tetragonal Ba5Zn10Se3O12 (I-4m2) by ML-r2SCAN+rVV10 → shear modulus 39.1 GPa
Fm-3m strontium sulfide (100) covered by Fm-3m calcium oxide (100) by ML-r2SCAN+rVV10 (remark: this method failed a lab check) → work of separation 0.48 J/m²
orthorhombic HfPtAg (Pmmm) by ML-r2SCAN meta-GGA → predicted band gap 0.00 eV
ThHfO4 (P2/c), F on O's site by an ML model of the study of a defect (r2SCAN, against HSE06's band edges) (remark: further charges may be stable) → defect's formation energy in mid-gap, under the growth that favours it -1.39 eV
bilayer CdPSe3 by ML-r2SCAN+rVV10 (remark: this method failed a lab check) → work of separation 0.249 J/m²
cubic Na3LiCe3YS8 (Fd-3m) by ML-r2SCAN meta-GGA → static dielectric constant 14.4
aluminum nitride (10−10)–cobalt(0001) interface by ML-r2SCAN+rVV10 with HSE06 band edges → electron barrier 3.05 eV
boron oxide (01−11)–ruthenium(0001) interface by ML-r2SCAN+rVV10 with HSE06 band edges → electron barrier 3.37 eV
P-6m2 niobium nitride (10-11) on a P-3m1 SrZn2P2(10-11) substrate, coincidence cell 3 by ML-r2SCAN+rVV10 with HSE06 band edges (remark: this method failed a lab check) → electron barrier 0.29 eV
C2/m niobium diarsenide (001) covered by Pm-3m YPd3(110), coincidence cell 3 by ML-r2SCAN+rVV10 (remark: this method failed a lab check) → work of separation 3.32 J/m²
Zn2Si2AsP3 (C2), Al on Si's site, in the growth that favours it most by ML-r2SCAN with HSE06 band edges (remark: further charges may be stable) → formation energy with Fermi level in mid gap 0.11 eV
trigonal Li2AcAlS4 (P3_121) by ML-r2SCAN and HSE06 → electronic permittivity 4.50
tetragonal Ti2Au5As2 (P4/mbm) by ML-r2SCAN+rVV10 → predicted band gap 0.00 eV
tetragonal Mg3CdS4 (I4/m), at a temperature of 300 K by ML-r2SCAN meta-GGA → isotopically pure lattice thermal conductivity 4.9 W/(m K)
Sr0.5Pb0.5TiO3/AgTaO3 on SrTiO3(001) by an ML model of a dielectric-dependent hybrid + spin-orbit coupling (remark: this method failed a lab check) → electron barrier from the first layer into the second 0.17 eV
orthorhombic AgNbO(TeO3)2 (Cmcm) by ML-HSE06 hybrid DFT → electronic permittivity 4.66